Approximate values from a learned model for materials that may not exist (not first-principles results).

Cu<sub>3</sub>Co<sub>2</sub>FeSe<sub>12</sub> (C2/m) was studied in ML-r²SCAN+rVV10, where its predicted band gap equals 0.00 eV.

Within ML-HSE06 hybrid DFT, melt-quenched amorphous SiO<sub>2</sub>–TiO<sub>2</sub>–SrO–La<sub>2</sub>O<sub>3</sub> (64 mol% SiO<sub>2</sub>, 23.4 mol% TiO<sub>2</sub>, 11.2 mol% SrO, 1.5 mol% La<sub>2</sub>O<sub>3</sub>) (remark: a learned potential made the glass) is found to have a predicted gap with tail states of 4.67 eV.

Within ML-r2SCAN meta-GGA, V<sub>3</sub>Ca<sub>3</sub>Sr<sub>2</sub>O<sub>13</sub> (P1) is found to have a mean electron effective mass of 14.2 m_e.

Within ML-r²SCAN+rVV10 with HSE06 band edges, I4/mmm BaO2(001) on Fm-3m GeTe(100) is found to have a valence offset (film less substrate) of -1.53 eV.

Within ML-r2SCAN meta-GGA, Ac7Rh2Cu2 (P-1) is found to have a predicted band gap of 0.00 eV.

C2S (Pnma) was studied in ML-r²SCAN, quasi-harmonic to first order, where its mean linear thermal expansion at 300 K by r2SCAN equals 7.9 10⁻⁶/K.

Within ML-r2SCAN meta-GGA, the (111) surface of RhIrGaAl (P4mm) is found to have a work function of 4.80 eV.

Within ML-r2SCAN meta-GGA, the dilute limit of Bi doping in elemental tin (I4<sub>1</sub>/amd) is found to have a heat of solution from its element of 0.23 eV.

Within ML-HSE06 hybrid DFT, Cu<sub>14</sub>Ga<sub>3</sub>Sr<sub>2</sub>O<sub>21</sub> (P1) is found to have a predicted band gap of 1.88 eV.

Within ML-r²SCAN+rVV10 with HSE06 band edges, a film of trigonal strontium metaantimonate (11-20) on rhombohedral antimony telluride (0001) is found to have a valence offset (film less substrate) of -3.45 eV.

Within an ML model of a learned potential, amorphous Ge42Sb3Si7Se37As11 is found to have a density of 4.54 g/cm³.

K<sub>2</sub>AgO<sub>4</sub> (101) (P2<sub>1</sub>) was studied in ML-r2SCAN meta-GGA, where its surface energy equals 0.26 J/m2.